Surrogate-model predictions

1. KLaO₂(101̄4) (R3̄m) on CaTiO₃(010) (Pnma): ML-estimated r2SCAN+rVV10 work of separation per unit area 2.5 J/m2